Values estimated by a neural network for materials that may not exist:

With ML-DFT-r2SCAN, we obtain for the (211) facet of bcc vanadium a workfunction of 3.92 eV.
With ML-DFT-r2SCAN, we obtain for the (010) surface of ZnSc4Se3 [Cmmm] a workfunction of 3.39 eV.
With ML-DFT-r2SCAN, we obtain for the (01-11) facet of Mg4RhAg2 [R-3m] a workfunction of 3.70 eV.
With ML-DFT-r2SCAN, we obtain for the (213) facet of Sc4V2Ni19Ir2 [I4mm] a workfunction of 4.40 eV.